Machine-learning estimates, not calculations

With estimated DFT (r2SCAN), we obtain for Ba interstitial migration in garnet YAG (q=+2) a migration barrier of 1.32 eV.